Estimates from a network trained on simulations (not calculations).

amorphous Se90Y10 oxynitride with 21% N | ML-DFT-HSE06 (remark: a learned potential made the glass) | estimated Eg including tail states: 3.48 eV
Dion–Jacobson phase CsSr2Nb3O10, (101)-oriented surface, from the bulk band edges | ML-DFT-HSE06 | IP: 6.54 eV
non-crystalline Al0.71P0.19Si0.1Ox | ML-r²SCAN with HSE06's shift (remark: a learned potential made the glass; this method failed a lab check) | estimated Tauc-plot optical bandgap: 6.32 eV
P31c Si3N4(10-10) on Fm-3m CrN(100) | ML-r²SCAN+rVV10 with HSE06 band edges | valence band offset ΔEv (positive if lower in CrN): -0.98 eV
La2O2Te(103) on MgI2(0001) | ML-r²SCAN+rVV10 (remark: this method failed a lab check) | W_sep: 0.28 J/m^2
Cd(0001) on WO3(010) (monoclinic tungsten trioxide structure) | ML-r²SCAN+rVV10 with HSE06 band edges | Ec − EF at the interface: 0.10 eV
Ba2PtZn (space group Amm2, no. 38), (010)-oriented surface | ML-DFT-r2SCAN | specific surface energy: 0.38 J/m^2
WSiGa2 (space group Cmmm, no. 65), (110)-oriented surface | ML-DFT-r2SCAN | specific surface energy: 1.32 J/m^2
Y15Hf3NiC15N (space group P-42_1m, no. 113), neutral V_C defect, under carbon-rich conditions | ML-DFT-r2SCAN | formation enthalpy: 0.27 eV
Sr5Ir3Mn12 (space group P-62m, no. 189), one iridium and one strontium atom with their lattice sites swapped, charge: 0 | ML-DFT-r2SCAN | E_f (close antisite pair): 2.78 eV
Cu2MgTiO4 (space group C2/c, no. 15), (11-1)-oriented surface | an ML model of the study of adsorption in HSE06 (starting from r²SCAN's structures) | HSE06 ΔE_ads(H): 0.56 eV
AgInHfSe3 (space group Cmcm, no. 63) | ML-DFT-r2SCAN | effective mass of electrons: 0.52 m0